Learned estimates of DFT results for known or invented materials

When the interface between potassium(110) and titanium dioxide (100) (rutile structure) is calculated with ML-r²SCAN+rVV10 with HSE06 band edges, the electron barrier is 0.17 eV.

We ran ML-r2SCAN meta-GGA on a FrSnP(10-10) slab (P6_3mc) and found that its surface energy is 0.33 J/m².

We ran ML-r2SCAN meta-GGA on GaTe (P6_3/mmc) and found that its electronic permittivity by r2SCAN is 8.4.

When Th5Sn4 (P6_3/mcm) is calculated with ML-r2SCAN meta-GGA, the energy of formation is -0.62 eV per atom.

When a-Hf0.83Bi0.17OxNy (N/(N+O) = 0.15) is calculated with ML-r²SCAN+rVV10 (remark: a learned potential made the glass), the density is 9.53 g/cm³.

We ran an ML model of the study of adsorption in HSE06 (starting from r²SCAN's structures) on the (112) surface of Pr4W8Si8C3 (P4/mmm) and found that its adsorption energy of OH by HSE06 is -1.72 eV.

When YCo2Sb2 (I4/mmm) is calculated with ML-r2SCAN meta-GGA, the plasma frequency is 3.71 eV.

When Ca(BrO3)2 (P2_1) is calculated with ML-r²SCAN+U+rVV10, the estimated band gap is 4.80 eV.